Surrogate-model predictions

Task: estimate the surrogate r²SCAN+rVV10 result for tetragonal Zr3GeO8(001) on scheelite-type CaZnF4(001).
Answer: separation work 2.31 J m⁻²

Task: estimate the surrogate r²SCAN+rVV10 result for tetragonal Sr4P2O(001) on monoclinic MgV2O6(001).
Answer: separation work 1.33 J m⁻²

Task: estimate the surrogate r²SCAN+rVV10 result for cubic TiRu(110) on cubic Mg2Sn(110) (remark: this method failed a lab check: work of separation).
Answer: separation work 2.42 J m⁻²

Q: What does surrogate r²SCAN+rVV10 give for Fm-3m Co(111) on Im-3m W(100)?
A: The separation work is 5.03 J m⁻².

Q: What does surrogate r²SCAN+rVV10 give for a film of Ni(111) on W2C(111) (remark: this method has passed no lab check, and failed one on pairs that react)?
A: The ideal work of separation (W_sep) is 3.82 J m⁻².

Task: estimate the surrogate r²SCAN+rVV10 result for orthorhombic NbB(010) on B2 TbMg(110).
Answer: separation work 3 J m⁻²

Task: estimate the surrogate r²SCAN+rVV10 result for P63/mmc Ti3AlC2(0001) on P63/mmc Tl(10-11).
Answer: separation work 2.32 J m⁻²

Task: estimate the surrogate r²SCAN+rVV10 result for a film of Cu3Au(111) on Ga-terminated Ti2GaC(0001) (remark: this method has passed no lab check, and failed one on pairs that react).
Answer: ideal work of separation (W_sep) 2.85 J m⁻²

Q: What does surrogate r²SCAN+rVV10 give for rhombohedral CuGaO2(01-12) on hexagonal AgCoO2(10-10)?
A: The separation work is 1.31 J m⁻².

Q: What does surrogate r²SCAN+rVV10 give for hcp Tl(0001) on cubic HoTl(111)?
A: The separation work is 1.36 J m⁻².

Task: estimate the surrogate r²SCAN+rVV10 result for Pm-3m PaIr3(111) on I4/mcm CuAl2(110).
Answer: separation work 3.88 J m⁻²

Q: What does surrogate r²SCAN+rVV10 give for cubic YPt3(111) on tetragonal Ba2ZrO4(001) (remark: this method failed a lab check: work of separation)?
A: The separation work is 1.12 J m⁻².

Q: What does surrogate r²SCAN+rVV10 give for tetragonal SrGa4(103) on cubic AgCl(100) (remark: this method failed a lab check: work of separation)?
A: The separation work is 1.03 J m⁻².

Q: What does surrogate r²SCAN+rVV10 give for a film of V(110) on Sn-terminated CaSnO3(010) (remark: this method failed a lab check: a work of adhesion's change between two substrates)?
A: The ideal work of separation (W_sep) is 4.72 J m⁻².

Q: What does surrogate r²SCAN+rVV10 give for P63mc MoN(11-20) on P63mc GaN(11-20) (remark: this method failed a lab check: work of separation)?
A: The separation work is 2.6 J m⁻².

Q: What does surrogate r²SCAN+rVV10 give for CsCl-type HoHg(110) on rhombohedral Al2O3(01-12) (remark: this method failed a lab check: work of separation)?
A: The separation work is 1.68 J m⁻².